Calculated results with some random noise added

- β-Si3N4, phosphorus at a silicon site: approximate HSE06 +1/-1 thermodynamic level below the CBM 1.87 eV
- InGaZnO4 [P2/m], complex of Al at a Ga site and a Ga vacancy, an ordered alloy: approximate HSE06 (remark: Al_Ga–v_Ga can rearrange into a lower defect) energy of the -2/-3 transition below the conduction band bottom 0.95 eV
- zinc-blende GaAs, Ga on the As sublattice next to the H interstitial: approximate HSE06 energy of the 0/-1 transition below the conduction band bottom 1.43 eV